ML-r2SCAN predicts that Cl6 Lu1 Tm1 (R$\bar{3}$) has an incompressibility of 9.4 GPa. ML-HSE06 gives PrTaO4 (C2/c) (remark: without LO-TO splitting) a highest phonon wavenumber at q = 0 (without LO–TO splitting) of 826 cm^-1.